Crystal & Symmetry & Theory & Remark & Predicted band-gap energy [eV] \\
\hline
Rb2AgC2O6 & R-3m, rhombohedral & ML-HSE06 & - & 0.15 \\
Pb3KTe4 & Cmmm, orthorhombic & ML-HSE06 & - & 0.00 \\
TiCa2Ba2Sb4 & P1, triclinic & ML-HSE06 & - & 0.83 \\
NaGdS2O8 & Cc, monoclinic & ML-HSE06 & - & 7.16 \\
SbTeO3Cl & Pnma, orthorhombic & ML-HSE06 & - & 4.41 \\
CsGeVCl6 & P312, trigonal & ML-HSE06 & - & 1.82 \\
SmCu(CN2)2 & Pmn21 & ML-HSE06 & 4f levels left out & 3.42 \\
SnCaSiO5 & P-1, triclinic & ML-HSE06 & - & 5.25 \\
AlMgAu2S4 & C2/m, monoclinic & ML-HSE06 & - & 0.00 \\
Rb2PoI4At2 & C2/m, monoclinic & ML-HSE06 & - & 2.12 \\
Rb5CsBr6 & C2/m, monoclinic & ML-HSE06 & - & 5.54 \\
PtOsO4 & Cmmm & ML-HSE06 & - & 0.62 \\